Surrogate-model predictions

- cubic ErMg (110) on an orthorhombic TcP₃ (100) substrate: ML-estimated r²SCAN+rVV10 (remark: this method failed a lab check: work of separation) work of separation 3.17 J/m²
- cubic AlAs (111)B on a rhombohedral RbHoS₂ (0001) substrate: ML-estimated r²SCAN+rVV10 work of separation 0.52 J/m²
- Pnma HfSi(210) on Pm-3m Cu3Au(100): ML-estimated r²SCAN+rVV10 work of separation 3.41 J/m²
- cubic FeS₂ (100) on a tetragonal SrZnF₄ (001) substrate: ML-estimated r²SCAN+rVV10 work of separation 1.15 J/m²
- interface between Ca (001) and HfSi (111): ML-estimated r²SCAN+rVV10 (remark: this method has passed no lab check, and failed one on pairs that react) work of separation 1.74 J/m²
- Fm-3m Co(100) on I4/mmm Ca4As2O(103): ML-estimated r²SCAN+rVV10 (remark: this method failed a lab check: work of separation) work of separation 2.17 J/m²
- rhombohedral MgTiO₃ (011̄2) on a monoclinic ScAl₃N₄ (010) [wurtzite (11-20)] substrate: ML-estimated r²SCAN+rVV10 work of separation 2.84 J/m²
- cubic TbMg (110) on a trigonal SrMg₂Bi₂ (0001) substrate: ML-estimated r²SCAN+rVV10 (remark: this method failed a lab check: work of separation) work of separation 1.14 J/m²